Estimates for ideal, clean interfaces

We ran ML-predicted r2SCAN+rVV10 on a tetragonal TaMoN(001)/rhombohedral LiNbO3(11-20) stack (remark: this method failed a lab check: work of separation) and found that its work of separation is 1.89 J/m².
When P4/mmm MnPt(001) on P63/mmc Nb4AlC3(0001) is calculated with ML-predicted r2SCAN+rVV10, the work of separation is 4.41 J/m².
We ran ML-predicted r2SCAN+rVV10 on a monoclinic CuAl(11-2)/orthorhombic InOF(101) stack (remark: this method failed a lab check: work of separation) and found that its work of separation is 1.7 J/m².
When a tetragonal NbAs(001)/perovskite PrScO3(101) stack is calculated with ML-predicted r2SCAN+rVV10 (remark: this method failed a lab check: work of separation), the work of separation is 1.87 J/m².
We ran ML-predicted r2SCAN+rVV10 on a cubic LaH2(110)/monoclinic Pd7Se2(001) stack and found that its work of separation is 2.98 J/m².
We ran ML-predicted r2SCAN+rVV10 on a cubic LaRh2(111)/orthorhombic LaGaO3(110) stack (remark: this method failed a lab check: work of separation) and found that its work of separation is 2.25 J/m².
We ran ML-predicted r2SCAN+rVV10 on Ca(001) on a MoN(10−11) (δ-MoN type) substrate (remark: this method has passed no lab check, and failed one on pairs that react) and found that its work of separation is 2.7 J/m².
We ran ML-predicted r2SCAN+rVV10 on an orthorhombic BaNb2O6(010)/tetragonal CuAlS2(110) stack and found that its work of separation is 1.13 J/m².